Estimated by a model fitted to DFT

[estimated HSE06] Si2N2O [Cmc21], Ga on N's site next to a vacancy of N (remark: shallow levels aren't counted): energy of the 0/-1 transition above the valence band top = 3.35 eV
[surrogate HSE06] monoclinic HfO2, Y on Hf's site next to interstitial N (remark: shallow levels aren't counted): -2/-4 level relative to the VBM = 3.91 eV
[ML-estimated HSE06] rhombohedral perovskite LaAlO3, nearest-neighbour pair of a single F atom replacing O and Fe on the La sublattice (remark: shallow levels aren't counted): +2/+1 ionization level above the VBM = 0.5 eV
[estimated HSE06] zinc-blende GaAs, first-neighbour pair formed by an interstitial K atom and Zr substituting for Ga (remark: shallow levels aren't counted): +2/0 charge-state transition energy above the VBM = 1.26 eV
[ML-estimated HSE06] wurtzite AlN [P63mc], Sn on the Al sublattice as a nearest neighbour of a single Ag atom replacing Al (remark: shallow levels aren't counted): transition level above valence band (-1/-3) = 5.31 eV
[surrogate HSE06] zinc-blende ZnS, aluminum in place of one zinc atom next to indium in place of one zinc atom (remark: shallow levels aren't counted): +2/+1 level relative to the VBM = 2.76 eV
[ML-HSE06] beta-Si3N4 [P63/m], Y-on-Si substitution in the first coordination shell of the Ge_Si substitutional defect (remark: shallow levels aren't counted): thermodynamic charge transition level (0/-1) from the valence band = 0.93 eV
[surrogate HSE06] wurtzite GaN, Ti occupying one Ga site directly beside Li at a site normally held by Ga (remark: shallow levels aren't counted): energy of the 0/-1 transition above the valence band top = 0.71 eV
[estimated HSE06] cubic GaP, substitutional S on the P site immediately neighbouring a vacancy on the Ga sublattice (remark: shallow levels aren't counted): -1/-2 ionization level above the VBM = 0.79 eV
[ML-predicted HSE06] α-Al2O3, Li_Al-Co_i pair (remark: shallow levels aren't counted): energy of the +3/+2 transition above the valence band top = 0.35 eV
[ML-estimated HSE06] HfZrO4 [Pc], Al_Zr-W_Zr complex, an ordered alloy (remark: shallow levels aren't counted): thermodynamic -4/-5 level above the valence band = 5.45 eV
[surrogate HSE06] zinc-blende InP, nearest-neighbour configuration of a vacancy left by a missing In atom and an interstitial Na atom (remark: shallow levels aren't counted): (+1/0) level measured from the valence band maximum = 0.19 eV